Machine-learning estimates, not calculations

Within ML-HSE06, a defect pair of tellurium at the oxygen position and an oxygen-site vacancy in HfO2 (No. 29) is found to have a pair binding energy for Te(O)[0] + V(O)[+] ⇌ (Te(O)–V(O))[+] (positive if bound) of 1.25 eV.
A defect pair of an interstitial chromium atom and an interstitial nitrogen atom in monoclinic ZrO2 was studied in surrogate HSE06 (remark: shallow levels aren't counted), where its transition level ε(6+/5+) measured from the VBM equals 0.55 eV.
Within ML-HSE06, a defect pair of aluminum at the silicon position and iron at the carbon position in 4H-SiC (remark: shallow levels aren't counted) is found to have a transition level ε(-/2-) measured from the VBM of 2.74 eV.
A defect pair of tin at the aluminum position and an interstitial carbon atom in corundum (Al2O3) was studied in ML-estimated HSE06 (remark: shallow levels aren't counted), where its transition level ε(3+/2+) measured from the VBM equals 2.02 eV.
Cd on W's site next to Ta on W's site in 2H-WS2 (P63/mmc) was studied in surrogate HSE06, where its pair binding energy for Cd(W)[2-] + Ta(W)[-] ⇌ (Cd(W)–Ta(W))[3-] (positive if bound) equals -1.06 eV.
Ba migration by the interstitial mechanism in Ge (Fd-3m) (diamond-cubic, charge +2) was studied in surrogate r²SCAN, where its migration barrier equals 1.54 eV.
A defect pair of silicon at the oxygen position and an interstitial hydrogen atom in ordered Hf0.5Zr0.5O2 (No. 7) (atomically ordered alloy) was studied in surrogate HSE06 (remark: shallow levels aren't counted), where its transition level ε(3+/+) measured down from the CBM equals 2.85 eV.
Within ML-predicted r²SCAN, vacancy-assisted diffusion of substitutional nickel on titanium sites in rock salt TiC is found to have a migration barrier of 4.61 eV.